{"formula": "orthorhombic RbScHf₃N₅", "sg": "C222₁, no. 20", "xc": "ML-r²SCAN", "electron-phonon resistivity at 300 K [μΩ cm]": 33.0}
{"formula": "zirconia(110) [P2₁/c]/tantalum oxynitride (100) [P2₁/c]", "xc": "ML-r2SCAN+rVV10", "remark": "this method failed a lab check", "work of separation per unit area [J/m2]": 1.52}
{"formula": "cadmium cyanamide (01-12) [R-3m]/bismuth oxychloride (001) [P4/nmm]", "xc": "ML-r2SCAN+rVV10", "remark": "this method failed a lab check", "work of separation per unit area [J/m2]": 0.29}
{"formula": "orthorhombic K₂Hf₅In₂O₁₅", "sg": "Pmc2₁, no. 26", "xc": "ML-r2SCANh", "total (electronic + ionic) dielectric constant": 18.7}
{"formula": "amorphous Hf₀.₆₁Si₀.₃₉O₀.₆₅N₀.₉", "xc": "ML-r²SCAN", "remark": "a learned potential made the glass", "dielectric constant κ (static)": 17.3}
{"formula": "triclinic C₁₀H₅BrO₃", "sg": "P-1, no. 2", "xc": "ML-r²SCAN", "effective hole mass [m₀]": 5.5}
{"formula": "tetragonal Sc₂Ta₁₅TiC₁₁", "sg": "P4/mmm, no. 123", "xc": "ML-r²SCAN", "incompressibility [GPa]": 249}
{"formula": "ScNiGa2 on AlN(000-1)", "xc": "ML-r2SCAN with HSE06 band edges", "remark": "this method failed a lab check", "Schottky barrier to the conduction band [eV]": 2.01}